Estimates, from a fitted model

# ML-estimated lattice constant a [Angstrom]; ML-estimated volume per atom [Å³]
hexagonal Nb2As0.54CS0.46 [P63/mmc, hexagonal], 3.313 13.90
rhombohedral LiZn2Ag2F9 [R-3m, rhombohedral], 6.080 12.27
MgHf2CoO6 [R-3], 5.489 11.25
hexagonal Co1.27Fe1.73Sn [P63/mmc, hexagonal], 5.193 13.50
cubic Sr10YbSn12 [I-43m, cubic], 10.62 33.2
Co2O4Zr [Fd-3m], 8.30 11.35
tetragonal LaDy3(NiP)8 [I4/mmm, tetragonal], 4.056 14.45
Mg0.1Zn0.9In2S4 [P63mc], 3.905 22.7